Rough figures, taken from calculations and perturbed at random

alpha-Al2O3 [R-3c], C on Al's site next to F on O's site
functional: approximate HSE06
remark: C_Al–F_O(-3) has rearranged away from the named sites; C_Al–F_O(-4) can rearrange into a lower defect; C_Al–F_O(-4) has rearranged away from the named sites; C_Al–F_O(-4) may not be converged; C_Al–F_O can rearrange into a lower defect
transition level above valence band (-3/-4): 6.63 eV

MgO, O vacancy defect adjacent to a B-on-Mg substitution
functional: approximate HSE06
remark: B_Mg–v_O can rearrange into a lower defect
transition level above valence band (+1/0): 5.14 eV

zircon-type ZrSiO4, N-on-O substitution adjacent to a F-on-O substitution
functional: approximate HSE06
transition level above valence band (+1/0): 2.13 eV

BN [F-43m], C on N's site next to O on N's site
functional: approximate HSE06
remark: at or just beyond a band edge in HSE06
transition level above valence band (0/-2): 5.67 eV

ferroelectric orthorhombic HfO2, H interstitial adjacent to a C-on-O substitution
functional: approximate HSE06
remark: C_O–H_i(+5) may not be converged
transition level above valence band (+5/+3): 2.37 eV

bixbyite In2O3, interstitial O adjacent to a Hf-on-In substitution
functional: approximate HSE06
transition level above valence band (+1/-1): 1.99 eV

InGaZnO4 [No. 10], Li-on-Zn substitution adjacent to a Hf-on-In substitution, an ordered alloy
functional: approximate HSE06
transition level above valence band (+1/0): 0.12 eV

wurtzite ZnO [P63mc], N on O's site next to interstitial Li
functional: approximate HSE06
remark: N_O–Li_i(+4) may not be converged
transition level above valence band (+4/+1): -0.29 eV

hexagonal La2O3 [No. 164], N-on-O substitution adjacent to an Al-on-La substitution
functional: approximate HSE06
transition level above valence band (+2/-1): 1.9 eV

diamond cubic Si [Fd-3m], Zn on Si's site
functional: approximate HSE06
transition level above valence band (-1/-2): 0.84 eV

2H-WSe2 [No. 194], P-on-Se substitution adjacent to a Mo-on-W substitution
functional: approximate HSE06
transition level above valence band (0/-1): -0.31 eV

GaSb, Sb vacancy defect adjacent to a Si-on-Sb substitution
functional: approximate HSE06
remark: Si_Sb–v_Sb can rearrange into a lower defect
transition level above valence band (+2/0): 0.53 eV

GaN, Mg-on-Ga substitution adjacent to a F-on-N substitution
functional: approximate HSE06
transition level above valence band (+1/-1): 3.07 eV

molybdenite (MoS2) [No. 194], S vacancy defect adjacent to a S vacancy defect
functional: approximate HSE06
transition level above valence band (0/-1): 0.53 eV

β-Si3N4 [No. 176], O interstitial adjacent to a Si vacancy defect
functional: approximate HSE06
remark: v_Si–O_i(-1) can rearrange into a lower defect; v_Si–O_i(-2) can rearrange into a lower defect; v_Si–O_i can rearrange into a lower defect
transition level above valence band (-1/-2): 1.94 eV

monoclinic ZrO2, Cl-on-O substitution
functional: approximate HSE06
transition level above valence band (+1/0): 5.28 eV

HfZrO4 [No. 7], O vacancy defect adjacent to a Ta-on-Hf substitution, an ordered alloy
functional: approximate HSE06
transition level above valence band (+3/+1): 2.96 eV

2H-WS2 [P63/mmc], W vacancy
functional: approximate HSE06
transition level above valence band (-1/-2): 0.66 eV

rutile GeO2, O vacancy defect adjacent to a Si-on-Ge substitution
functional: approximate HSE06
transition level above valence band (+2/0): 2.55 eV

hafnon (HfSiO4), N-on-O substitution adjacent to a B-on-Si substitution
functional: approximate HSE06
transition level above valence band (-1/-2): 3.55 eV

4H-SiC, H interstitial adjacent to interstitial C
functional: approximate HSE06
transition level above valence band (0/-1): 2.48 eV

zinc blende SiGe, Ge vacancy defect adjacent to a Ge vacancy defect, an ordered alloy
functional: approximate HSE06
remark: v_Ge–v_Ge(0) can rearrange into a lower defect; v_Ge–v_Ge(-1) can rearrange into a lower defect
transition level above valence band (0/-1): 0.18 eV

zinc blende BAs, H interstitial
functional: approximate HSE06
transition level above valence band (0/-1): 0.66 eV

Si2N2O [No. 36], P-on-Si substitution adjacent to a P-on-Si substitution
functional: approximate HSE06
transition level above valence band (0/-2): 4.98 eV

rhombohedral LaAlO3, Al vacancy defect adjacent to a N-on-O substitution
functional: approximate HSE06
transition level above valence band (+2/+1): 1.45 eV

β-Ga2O3 [No. 12], Li-on-Ga substitution adjacent to a Be-on-Ga substitution
functional: approximate HSE06
transition level above valence band (0/-1): 0.84 eV

AlN, Al vacancy defect adjacent to a C-on-N substitution
functional: approximate HSE06
remark: C_N–v_Al(+2) can rearrange into a lower defect; C_N–v_Al(+2) may not be converged; C_N–v_Al can rearrange into a lower defect
transition level above valence band (+2/-2): 2.47 eV

diamond (C), substitutional S adjacent to substitutional B
functional: approximate HSE06
transition level above valence band (+1/0): 3.65 eV

GaAs, Si-on-As substitution adjacent to a Si-on-As substitution
functional: approximate HSE06
transition level above valence band (-1/-2): 0.48 eV

anatase TiO2 [No. 141], F-on-O substitution adjacent to an Al-on-Ti substitution
functional: approximate HSE06
transition level above valence band (+1/0): 0.6 eV

α-quartz SiO2, S-on-O substitution adjacent to a C-on-O substitution
functional: approximate HSE06
remark: the host may rearrange around C_O–S_O(+2)
transition level above valence band (+2/+1): 1.61 eV

cuprite Cu2O, Zn-on-Cu substitution adjacent to a Na-on-Cu substitution
functional: approximate HSE06
transition level above valence band (0/-1): 1.58 eV